{"compound": "amorphous Hf0.9Y0.1O1.95 in contact with InAlAs2", "method": "ML-r²SCAN with hybrid band edges", "remark": "a learned potential made the glass; this method failed a lab check", "electron barrier [eV]": 1.86}
{"compound": "Ca3Ti2Si4O14", "space_group": "C2/c", "method": "ML-r²SCAN+U", "electron effective mass [m_e]": 9.0}
{"compound": "glassy Ge22As78 (at.%)", "method": "ML-HSE06", "remark": "a learned potential made the glass", "predicted gap without tail states [eV]": 1.68}
{"compound": "triclinic SrS2O7", "space_group": "No. 2", "method": "ML-r²SCAN, quasi-harmonic to first order", "mean linear thermal expansion at 300 K by r2SCAN [10⁻⁶/K]": 17.9}
{"compound": "orthorhombic CrSc2Fe4Ge4", "space_group": "No. 71", "method": "ML-r2SCAN", "bulk modulus [GPa]": 114}
{"compound": "amorphous Al35Y33B32 oxynitride with 52% N", "method": "ML-r²SCAN with HSE06's shift", "remark": "a learned potential made the glass; this method failed a lab check", "predicted Tauc gap [eV]": 4.12}
{"compound": "tetragonal EuTe4PS8Br4(110) surface", "space_group": "No. 129", "method": "ML-r²SCAN+rVV10", "surface energy [J/m2]": 0.21}
{"compound": "trigonal K5NdY2Au2C2O12", "space_group": "No. 164", "method": "ML-r2SCAN", "hole mass [m_e]": 4.1}
{"compound": "tetragonal ErCo2Ge2(215) surface", "space_group": "No. 139", "method": "ML-r2SCAN", "work function [eV]": 4.11}
{"compound": "Ti4Au3Sn2", "space_group": "C2/m", "system": "Sn migration by the vacancy mechanism, path: the easiest", "method": "ML-r²SCAN on a learned potential's paths", "migration barrier [eV]": 0.92}
{"compound": "monoclinic Na4HfTiO6", "space_group": "No. 15", "method": "ML-r2SCAN", "predicted band gap [eV]": 4.04}
{"compound": "orthorhombic InSI(121) surface", "space_group": "No. 55", "method": "ML-r²SCAN+D4", "ionization potential [eV]": 6.45}
{"compound": "Th3TiO8", "space_group": "P-1", "system": "Ti on Th's site", "method": "ML-HSE06", "remark": "further charges may be stable", "transition level above valence band (0/-1) [eV]": 3.81}
{"compound": "Er4Zr7TiNb4C16", "space_group": "R-3m", "method": "ML-r2SCAN", "formation energy [eV/atom]": -0.81}
{"compound": "orthorhombic BaIn4Te7", "space_group": "No. 31", "system": "Bi incorporated on the Te sublattice", "method": "an ML model of the study of a defect (r²SCAN+rVV10, against HSE06's band edges)", "remark": "further charges may be stable", "defect's formation energy in mid-gap, under the growth that favours it [eV]": 0.91}
{"compound": "MgGa2SiAs4", "space_group": "I-42m", "system": "Al on Si's site", "method": "ML-r²SCAN with HSE06 band edges", "remark": "further charges may be stable", "transition level above valence band (0/-1) [eV]": 0.02}
{"compound": "ZrSe3(001) with a CuAlSe2(110) overlayer", "method": "ML-r²SCAN+rVV10 with HSE06 band edges", "valence offset (film less substrate) [eV]": 0.10}
{"compound": "CuZn(110)/MoTe2 monolayer contact", "method": "ML-r²SCAN+rVV10 with HSE06 band edges", "remark": "this method failed a lab check", "electron barrier [eV]": 0.49}
{"compound": "Pt", "system": "isolated Mg impurity", "method": "ML-r2SCAN", "heat of solution from its element [eV]": -2.61}
{"compound": "Cmcm LaRh(010) on P42/nmc ZrO2(001)", "method": "ML-r²SCAN+rVV10 with HSE06 band edges", "remark": "this method failed a lab check", "electron barrier [eV]": 0.99}
{"compound": "SiO2/HfO2 (amorphous, oxide dipole layer with Li/Ba = 75/25)", "method": "ML-r2SCAN", "remark": "a learned potential made the glass; this method failed a lab check; the HfO2 is largely crystalline", "threshold shift [V]": -1.066}
{"compound": "monoclinic ZnNi3RuRh3", "space_group": "No. 8", "method": "ML-r2SCAN", "plasma frequency [eV]": 3.63}
{"compound": "glassy SiO2–SrO (96 mol% SiO2, 4 mol% SrO)", "method": "ML-r²SCAN+rVV10", "remark": "a learned potential made the glass", "density [g/cm³]": 2.32}
{"compound": "glassy Si0.75Y0.13Al0.12O1.53N0.23", "method": "ML-r²SCAN+rVV10", "remark": "a learned potential made the glass", "density [g/cm³]": 2.87}
{"compound": "In0.9375Ga0.0625As0.9375Sb0.0625–In0.4375Al0.5Ga0.0625As0.1875Sb0.8125 heterointerface on GaSb(001)", "method": "ML-HSE06 + spin-orbit coupling", "remark": "this method failed a lab check", "electron barrier from the first layer into the second [eV]": 1.12}
{"compound": "rhombohedral MgFe3", "space_group": "No. 166", "method": "ML-r2SCAN", "formation energy [eV/atom]": 0.14}
{"compound": "ZnO(0001)A with a ScPd3(111) overlayer", "method": "ML-r²SCAN+rVV10 with HSE06 band edges", "remark": "this method failed a lab check", "electron barrier [eV]": 0.28}
{"compound": "triclinic La2B4O9", "space_group": "No. 2", "system": "at 300 K", "method": "ML-r2SCAN", "isotopically pure lattice thermal conductivity [W/(m K)]": 6.0}
{"compound": "monoclinic Zr5Ti7O24(11-3) surface", "space_group": "No. 7", "method": "an ML model of the study of adsorption in HSE06+D4 (starting from r²SCAN's structures)", "adsorption energy of O by HSE06+D4 [eV]": 2.67}
{"compound": "rhombohedral Rb2CaCdBr6", "space_group": "No. 166", "method": "ML-r²SCAN+rVV10", "hole mass [m_e]": 2.20}
{"compound": "ScB12 on F-terminated diamond(111)", "method": "ML-r²SCAN with HSE06 band edges", "remark": "this method failed a lab check", "electron barrier [eV]": 0.72}
{"compound": "ScB12/SiGe(110) interface", "method": "ML-r2SCAN", "interface energy [J/m²]": 1.39}